Estimates, from a fitted model

Columns: ML-estimated volume per atom V₀ [Å³]; ML-estimated Debye temperature [K]; ML-estimated enthalpy of formation [eV atom⁻¹]
Pr12InPd0.2Pt6.8 26.4, 171, -0.92
C6O19Rb6Zn4 14.52, 284, -1.86
F2OSb2Ti2Zn2 16.58, 252, -1.73
B6Cl6Hg 20.8, 182, -0.64
AgRbSe3Zr 26.6, 179, -1.22
C7H6F6BrN 11.69, 200, -0.70
Al4Yb 20.1, 349, -0.29
Ba4GdK3O9 19.63, 270, -2.44
Rb3AlGa3N5 15.81, 375, -0.62
Tb3NbS3O4 (Pna21) 16.19, 362, -2.97
ClGdO6Se2Sr 16.44, 287, -2.23
BPt5Zr2 15.15, 283, -1.02
TeGe0.25Sn0.75 30.8, 180, -0.30
CoSb2H5C5S2 15.04, 216, 0.08
F6MgRb2 15.99, 250, -2.75
Pd2Rh2Tb 16.52, 277, -0.56
F8H2K4Li2O5 13.79, 272, -1.85
Ba2LaAg5Se6 25.9, 191, -1.15
GaCu3Se0.2S3.8 18.28, 306, -0.50
HLaO5PRb 14.03, 345, -2.79
BrH8I4O4S8Si16 22.1, 217, -0.56
TaPb4I2NO4 21.9, 162, -1.34
CsO8PTe2 15.42, 307, -1.73
H4Li2O6Te 9.23, 438, -1.45
Ag10S10SiSrTi 20.8, 174, -0.58
B2C6H5LiO5 9.95, 349, -0.94
Sn0.6C0.4I4O12 15.32, 222, -0.52
Gd2SeTe2 30.3, 198, -1.75
V7BrF4 13.74, 340, -1.51
Be2Bi2Te13Zn8 28.0, 193, -0.44
Fe26Mo10S69 17.92, 346, -0.56
B3Fe3O15SiSr4 11.83, 486, -2.76